At the ML-r2SCAN with HSE06 band edges level, Mg$_{\mathrm{In}}$ in rhombohedral InScO$_{3}$ [R-3] (in the growth that favours it most) (remark: further charges may be stable) shows a defect formation energy at mid-gap of 0.37 eV.
At the ML-r2SCAN+rVV10 with HSE06 band edges level, In$_{\mathrm{Mn}}$ in trigonal Al$_{2}$MnSb$_{2}$Te [P3m1] (in the growth that favours it most) (remark: further charges may be stable) shows a defect formation energy at mid-gap of 0.68 eV.
At the ML-r2SCAN with HSE06 band edges level, Cu on As's site in CaZnAsF [P4/nmm] (in the growth that favours it most) (remark: further charges may be stable) shows a defect formation energy at mid-gap of 1.60 eV.
At the ML-r2SCAN+rVV10 with HSE06 band edges level, V$_{\mathrm{Zn}}$ in monoclinic ZnBe$_{2}$Se$_{3}$ [Cc] (in the growth that favours it most) (remark: further charges may be stable) shows a defect formation energy at mid-gap of 0.35 eV.
At the ML model of the study of a defect (r2SCAN, against HSE06's band edges) level, Ni$_{\mathrm{Cu}}$ in trigonal SnMgCuKS$_{4}$ [P3$_{1}$] (remark: further charges may be stable) shows a defect formation energy for a midgap Fermi level, minimized over the allowed atomic chemical potentials of 0.54 eV.
At the ML-r2SCAN+rVV10 with HSE06 band edges level, Sn$_{\mathrm{Te}}$ in monoclinic GaZnAgTe$_{3}$ [Cm] (in the growth that favours it most) (remark: further charges may be stable) shows a defect formation energy at mid-gap of 1.59 eV.
At the ML-r2SCAN with HSE06 band edges level, V$_{\mathrm{C}}$ in monoclinic Te$_{4}$C [Cm] (in the growth that favours it most) (remark: further charges may be stable) shows a defect formation energy at mid-gap of 0.86 eV.
According to ML-r2SCAN+rVV10 with HSE06 band edges, La$_{\mathrm{Ca}}$ in trigonal Ca$_{2}$SrSe$_{3}$ [P-3m1] (in the growth that favours it most) (remark: further charges may be stable) has a defect formation energy at mid-gap of -0.76 eV.
At the ML-r2SCAN with HSE06 band edges level, Pr$_{\mathrm{Ba}}$ in cubic NbGaBa$_{2}$O$_{6}$ [Fm-3m] (in the growth that favours it most) (remark: further charges may be stable) shows a defect formation energy at mid-gap of -0.73 eV.
At the ML-r2SCAN+rVV10 with HSE06 band edges level, Br$_{\mathrm{Se}}$ in rhombohedral GaSe [R3m] (in the growth that favours it most) (remark: further charges may be stable) shows a defect formation energy at mid-gap of 1.12 eV.
According to ML-r2SCAN+rVV10 with HSE06 band edges, P on Te's site in NaPrTe2 [Fd-3m] (in the growth that favours it most) (remark: further charges may be stable) has a defect formation energy at mid-gap of 0.96 eV.
According to ML-r2SCAN with HSE06 band edges, O$_{\mathrm{i}}$ in orthorhombic GaSrAsO [Cmcm] (in the growth that favours it most) (remark: further charges may be stable) has a defect formation energy at mid-gap of 1.71 eV.
According to ML-r2SCAN with HSE06 band edges, V$_{\mathrm{O}}$ in trigonal Nb$_{2}$Ba$_{4}$O$_{9}$ [P-3c1] (in the growth that favours it most) (remark: further charges may be stable) has a defect formation energy at mid-gap of -0.81 eV.
At the ML-r2SCAN with HSE06 band edges level, H$_{\mathrm{i}}$ in triclinic Y$_{2}$BaSi$_{2}$O$_{7}$F$_{2}$ [P-1] (in the growth that favours it most) (remark: further charges may be stable) shows a defect formation energy at mid-gap of 1.44 eV.
According to an ML model of the study of a defect (r2SCAN+rVV10, against HSE06's band edges, with one trapped carrier's self-interaction removed), interstitial H in K5In4I9 [I4/mmm] (remark: further charges may be stable) has a defect formation energy for a midgap Fermi level, minimized over the allowed atomic chemical potentials of 1.51 eV.
According to ML-r2SCAN+rVV10 with HSE06 band edges, F$_{\mathrm{S}}$ in trigonal WOS [P-3m1] (in the growth that favours it most) (remark: further charges may be stable) has a defect formation energy at mid-gap of 2.03 eV.
According to ML-r2SCAN with HSE06 band edges, Al$_{\mathrm{Zn}}$ in monoclinic Zn$_{2}$Si$_{2}$As$_{3}$P [C2] (in the growth that favours it most) (remark: further charges may be stable) has a defect formation energy at mid-gap of 0.50 eV.
At the ML-r2SCAN with HSE06 band edges level, Ge$_{\mathrm{As}}$ in monoclinic GaAs$_{2}$ [C2/c] (in the growth that favours it most) (remark: further charges may be stable) shows a defect formation energy at mid-gap of 0.36 eV.
At the ML-r2SCAN with HSE06 band edges level, O$_{\mathrm{i}}$ in monoclinic PtMgSc$_{2}$O$_{6}$ [P2$_{1}$/c] (in the growth that favours it most) (remark: further charges may be stable) shows a defect formation energy at mid-gap of 3.03 eV.
At the ML-r2SCAN with HSE06 band edges level, interstitial H in Sr3Si4 [P42/mnm] (in the growth that favours it most) (remark: further charges may be stable) shows a defect formation energy at mid-gap of 0.69 eV.
At the ML model of the study of a defect (r2SCAN, against HSE06's band edges) level, V$_{\mathrm{O}}$ in orthorhombic CaTl$_{2}$O$_{4}$ [Pnma] (remark: further charges may be stable) shows a defect formation energy for a midgap Fermi level, minimized over the allowed atomic chemical potentials of -0.52 eV.
At the ML-r2SCAN+rVV10 with HSE06 band edges level, Se on As's site in Ba3Si2As4 [C2/c] (in the growth that favours it most) (remark: further charges may be stable) shows a defect formation energy at mid-gap of 0.59 eV.
At the ML model of the study of a defect (r2SCAN, against HSE06's band edges, with one trapped carrier's self-interaction removed) level, Al$_{\mathrm{Zn}}$ in triclinic Zn$_{11}$Cs$_{8}$GeS$_{16}$ [P1] (remark: further charges may be stable) shows a defect formation energy for a midgap Fermi level, minimized over the allowed atomic chemical potentials of 0.62 eV.
According to an ML model of the study of a defect (r2SCAN+rVV10, against HSE06's band edges), interstitial Si in Sc2TeS2 [Immm] (remark: further charges may be stable) has a defect formation energy for a midgap Fermi level, minimized over the allowed atomic chemical potentials of 1.47 eV.
At the ML-r2SCAN with HSE06 band edges level, Li$_{\mathrm{i}}$ in cubic CdO [Fm-3m] (in the growth that favours it most) (remark: further charges may be stable) shows a defect formation energy at mid-gap of 0.16 eV.
At the ML model of the study of a defect (r2SCAN+rVV10, against HSE06's band edges) level, N$_{\mathrm{As}}$ in tetragonal SnIn$_{2}$MgAs$_{4}$ [I-42m] (remark: further charges may be stable) shows a defect formation energy for a midgap Fermi level, minimized over the allowed atomic chemical potentials of 2.16 eV.
According to ML-r2SCAN with HSE06 band edges, K$_{\mathrm{i}}$ in tetragonal KCs$_{3}$P$_{2}$Cl$_{2}$O$_{6}$ [P-42m] (in the growth that favours it most) (remark: further charges may be stable) has a defect formation energy at mid-gap of 0.63 eV.
According to an ML model of the study of a defect (r2SCAN, against HSE06's band edges), H$_{\mathrm{i}}$ in monoclinic Ir$_{2}$ZnS$_{4}$ [C2/m] (remark: further charges may be stable) has a defect formation energy for a midgap Fermi level, minimized over the allowed atomic chemical potentials of 1.44 eV.
According to ML-r2SCAN with HSE06 band edges, H$_{\mathrm{i}}$ in cubic Au$_{3}$Y$_{3}$Sb$_{4}$ [I-43d] (in the growth that favours it most) (remark: further charges may be stable) has a defect formation energy at mid-gap of 1.45 eV.
At the ML-r2SCAN with HSE06 band edges level, Ag$_{\mathrm{Al}}$ in monoclinic Al$_{2}$CaO$_{4}$ [P2$_{1}$/m] (in the growth that favours it most) (remark: further charges may be stable) shows a defect formation energy at mid-gap of 2.14 eV.
According to ML-r2SCAN with HSE06 band edges, O$_{\mathrm{i}}$ in tetragonal Th$_{2}$SbON [I-4m2] (in the growth that favours it most) (remark: further charges may be stable) has a defect formation energy at mid-gap of 1.74 eV.
At the ML model of the study of a defect (r2SCAN, against HSE06's band edges) level, S vacancy in RbAg2VSe3S [C2] (remark: further charges may be stable) shows a defect formation energy for a midgap Fermi level, minimized over the allowed atomic chemical potentials of 1.44 eV.